| Crystal | Theory | Remark | Mass density [g/cm³] |
|---|---|---|---|
| amorphous As₅₇S₁₉Se₁₇Sb₇ | ML-r2SCAN+rVV10 | a learned potential made the glass | 4.30 |